Surrogate-model predictions

Within ML-predicted r2SCAN+rVV10, Imma MgB7(010) on F-43m InP(110) is found to have a work per unit area to separate the interface into two free surfaces of 2.7 J/m².

Within ML-predicted r2SCAN+rVV10, orthorhombic Co2Si(101) grown on cubic LiGa(111) is found to have a work per unit area to separate the interface into two free surfaces of 2.4 J/m².

P63/mmc ZrNi3(0001) on Fm-3m ErSb(100) was studied in ML-predicted r2SCAN+rVV10, where its work per unit area to separate the interface into two free surfaces equals 2.2 J/m².

cubic VRh3(100) grown on W(110) [Im-3m] was studied in ML-predicted r2SCAN+rVV10, where its work per unit area to separate the interface into two free surfaces equals 6.3 J/m².

P63/mmc TiSe(10-10) on Fd-3m LaNi2(110) was studied in ML-predicted r2SCAN+rVV10, where its work per unit area to separate the interface into two free surfaces equals 1.9 J/m².

trigonal Ta2N(11-2-1) grown on orthorhombic InSbS3(001) was studied in ML-predicted r2SCAN+rVV10 (remark: this method failed a lab check: work of separation), where its work per unit area to separate the interface into two free surfaces equals 2.5 J/m².

Within ML-predicted r2SCAN+rVV10, CoAl(110) on top of NiGe(210) (MnP type) (remark: this method has passed no lab check, and failed one on pairs that react) is found to have a reversible work per unit area to separate the interface into two free surfaces of 2.8 J/m².

Within ML-predicted r2SCAN+rVV10, orthorhombic SrZrO3(001) grown on tetragonal CuInSe2(110) is found to have a work per unit area to separate the interface into two free surfaces of 1 J/m².

Within ML-predicted r2SCAN+rVV10, trigonal IrGe4(10-10) grown on tetragonal CoSn2(101) is found to have a work per unit area to separate the interface into two free surfaces of 1.7 J/m².

P4/nmm LaOBr(001) on P21/c Ag2SiS3(001) was studied in ML-predicted r2SCAN+rVV10, where its work per unit area to separate the interface into two free surfaces equals 0.2 J/m².

Within ML-predicted r2SCAN+rVV10, P63/mcm Sc5Si3(10-10) on P213 PdGa(110) is found to have a work per unit area to separate the interface into two free surfaces of 3.1 J/m².

tetragonal VNi3(001) grown on tetragonal Nb5Si3(110) was studied in ML-predicted r2SCAN+rVV10, where its work per unit area to separate the interface into two free surfaces equals 4.8 J/m².

Within ML-predicted r2SCAN+rVV10, orthorhombic MgSiN2(010) grown on tetragonal AgYTe2(001) is found to have a work per unit area to separate the interface into two free surfaces of 0.9 J/m².

Within ML-predicted r2SCAN+rVV10, Pt(001) on top of N-ended TaN(11−21) (ε-TaN structure) (remark: this method has passed no lab check, and failed one on pairs that react) is found to have a reversible work per unit area to separate the interface into two free surfaces of 3.6 J/m².

Al(111) on top of TaC(110) (rock salt type) was studied in ML-predicted r2SCAN+rVV10 (remark: this method has passed no lab check, and failed one on pairs that react), where its reversible work per unit area to separate the interface into two free surfaces equals 3.7 J/m².

Within ML-predicted r2SCAN+rVV10, cubic LuMg(100) grown on orthorhombic SrCaGe(100) (remark: this method failed a lab check: work of separation) is found to have a work per unit area to separate the interface into two free surfaces of 1.1 J/m².